Surrogate-model predictions

estimated HSE06 predicts that the aluminum–sodium complex (Al_Hf–Na_Hf) in monoclinic HfO2 has an E_bind (Al_Hf′ + Na_Hf′ -> (Al_Hf-Na_Hf)′′, energy cost of separating the pair) of 1.06 eV.

surrogate HSE06 predicts that Ca migration by the vacancy mechanism in Si (Fd-3m) (diamond-cubic, on Si's site, paired with a vacancy of Si, charge +2) has a migration barrier of 2.39 eV.

ML-HSE06 predicts that the cadmium–scandium complex (Cd_Mg–Sc_Mg) in MgO (remark: shallow levels aren't counted) has a trap level E_t − E_v (+/2+) of 0.54 eV.

surrogate HSE06 gives the nitrogen–chlorine complex (N_O–Cl_i) in α-SnO (P4/nmm) an E_bind (Fermi energy at the conduction band edge, energy cost of separating the pair) of 0.4 eV.